Task: estimate the ML-r2SCAN+rVV10 result for the hexagonal WSe2(0001)/orthorhombic InGaN2(100) [wurtzite (11-20)] interface (remark: this method failed a lab check).
Answer: W_sep 0.5 J m⁻²